Neural-network predictions for known or invented materials (not calculations):

ML-r2SCAN+rVV10 with HSE06 band edges gives Pm-3m RuAl(100) on F-43m GaSb(100), fit 2 (remark: this method failed a lab check) a Φ_Bn of 0.43 eV. ML-r2SCAN+rVV10 with HSE06 band edges predicts that BaMg2Bi2(10-11) covered by bcc W(110) (remark: this method failed a lab check) has a Φ_Bn of 0.19 eV.